Estimates, from a fitted model

For each compound: ML-estimated longitudinal sound velocity [km·s⁻¹]; ML-estimated Debye temperature [K]
Li$_2$Hf$_3$Rh$_5$, 4.77 323
NaTb$_4$Ti$_2$AlO$_{12}$, 6.7 500
LuCoSb, 4.19 261
Sr$_5$Co$_5$O$_{13}$Cl, 5.6 361
GaSbSe$_3$, 2.86 180
EuAgGe, 3.56 217
HfAsPt, 4.10 239
In$_6$GeO$_{11}$, 5.9 424
Al$_2$Zn$_3$Si$_3$O$_{12}$, 8.1 675
Fe$_2$MnSn$_{0.95}$Sb$_{0.05}$, 4.76 324
W$_{0.25}$Mo$_{0.75}$C$_{1.007}$, 8.2 742
HfMoFe, 4.80 315
SiPd$_3$, 5.0 320
HfSe$_{1.34}$S$_{0.66}$, 3.23 203
Au0.92Rh0.08, 3.27 168
La$_{0.27}$Nd$_{0.73}$B$_6$, 8.4 710